Machine-learning estimates, not calculations

Pm-3m SrTl(100) on R-3m RbSmS2(11-20)
functional: ML-estimated r²SCAN+rVV10
remark: this method failed a lab check: work of separation
work of interfacial separation: 1 J/m²

Pnma TiSi(210) on P21 HfZrO4(001) [ferroelectric hafnia (100)]
functional: ML-estimated r²SCAN+rVV10
remark: this method failed a lab check: work of separation
work of interfacial separation: 1.9 J/m²

P4132 Mo3Al2C(100) on Pm-3m Pd3Sn(111)
functional: ML-estimated r²SCAN+rVV10
work of interfacial separation: 3.2 J/m²

I4/mmm TiGa3(112) on C2/m NbTe2(10-1)
functional: ML-estimated r²SCAN+rVV10
work of interfacial separation: 0.9 J/m²

Fm-3m Pt(100) on I-42d ZnSnSb2(100)
functional: ML-estimated r²SCAN+rVV10
remark: this method failed a lab check: work of separation
work of interfacial separation: 3.1 J/m²

Pnnm CrB4(001) on Fm-3m Th(111)
functional: ML-estimated r²SCAN+rVV10
work of interfacial separation: 3.7 J/m²

P63/mmc Tl(10-10) on P63mc CdSe(11-20)
functional: ML-estimated r²SCAN+rVV10
remark: this method failed a lab check: work of separation
work of interfacial separation: 0.4 J/m²

P4/nmm SrTiN2(001) on P4/nmm LiOH(001)
functional: ML-estimated r²SCAN+rVV10
work of interfacial separation: 0.8 J/m²

Pnma PtSi(100) on Fm-3m Yb(100)
functional: ML-estimated r²SCAN+rVV10
work of interfacial separation: 3.3 J/m²

P63/mmc AlTi4N3(0001) on Pm-3m LaZn(111)
functional: ML-estimated r²SCAN+rVV10
work of interfacial separation: 3 J/m²

Pbcn CaNb2O6(100) on R-3m Ba3V2O8(01-12)
functional: ML-estimated r²SCAN+rVV10
work of interfacial separation: 1.2 J/m²

P63/mmc RhTe(10-11) on I4/mmm MoSi2(110)
functional: ML-estimated r²SCAN+rVV10
work of interfacial separation: 3 J/m²

R-3m Pt3Te4(0001) on P42/nmc Nb4O5(101)
functional: ML-estimated r²SCAN+rVV10
work of interfacial separation: 1.3 J/m²

Fm-3m TaC(100) on P4/mmm NbIr(110)
functional: ML-estimated r²SCAN+rVV10
work of interfacial separation: 3.5 J/m²

Fm-3m YP(100) on P63mc CdS(10-10)
functional: ML-estimated r²SCAN+rVV10
remark: this method failed a lab check: work of separation
work of interfacial separation: 0.8 J/m²

Fm-3m Cu(100) on I4/mcm Nb5Si3(100)
functional: ML-estimated r²SCAN+rVV10
work of interfacial separation: 3.6 J/m²